ML-r2SCAN+rVV10 with HSE06 band edges gives P63/mmc Zr(0001) on P21/c Mg3P2O8(011) (remark: this method failed a lab check) a Schottky barrier Φn of 2.20 eV.
an ML model of a dielectric-dependent hybrid + SOC predicts that the SrTi0.5Zr0.5O3/Bi0.5Y0.5ScO3 heterojunction, pseudomorphic on PrScO3(001) (remark: this method failed a lab check) has a conduction band lineup (Y0.5Bi0.5ScO3 measured from SrZr0.5Ti0.5O3) of 0.56 eV.
ML-r2SCAN+rVV10 gives Hf2Te(001) [C2/m] on MoP2(010) [Cmc21] (remark: this method failed a lab check) a W_sep of 1.36 J/m2.
ML-r2SCAN+rVV10 with HSE06 band edges gives RuS2(100) [Pa-3] deposited on CuGaS2(110) [I-42d] a valence band lineup (RuS2 measured from CuGaS2) of -0.52 eV.